Predictions of a model fitted to DFT for known or invented materials.

| Crystal | Space group | Case | Functional | Remark | E_vac − E_VBM [eV] |
|---|---|---|---|---|---|
| SmCr3Se6 | P21/m | (001) surface | ML-r2SCAN+rVV10 | 4f levels left out | 5.06 |
| Cu(AsF6)2 | P-4m2 | (001) surface | ML-r2SCAN+rVV10 | - | 9.76 |
| Sc2InS4 | C2/m | (20-1) surface | ML-r2SCAN+rVV10 | - | 5.67 |
| Zn2AsN3 | C2/m | (10-1) surface | ML-r2SCAN+rVV10 | - | 5.14 |
| CsBaZn[Y(OH)4]F4 | I-4 | (101) surface | ML-r²SCAN | - | 5.71 |
| Mg3TaON3 | Pmn21 | (110) surface | ML-r2SCAN+rVV10 | - | 4.55 |
| C22H36N2O8S2 | P-1 | (010) surface | ML-r2SCAN+rVV10 | - | 5.34 |
| Sr2InGaS5 | Cmcm | (130) surface | ML-r2SCAN+rVV10 | - | 5.27 |
| C19H14NP | P-1 | (011) surface | ML-r2SCAN+rVV10 | - | 5.31 |
| CaY2Si4O12 | Cmme | (021) surface | ML-r²SCAN | - | 6.34 |
| Ba4LuSbO8 | Cmmm | (001) surface | ML-r²SCAN | - | 3.95 |
| Na2Ag2SnTe4 | Fmm2 | (010) surface | ML-r2SCAN+rVV10 | - | 4.66 |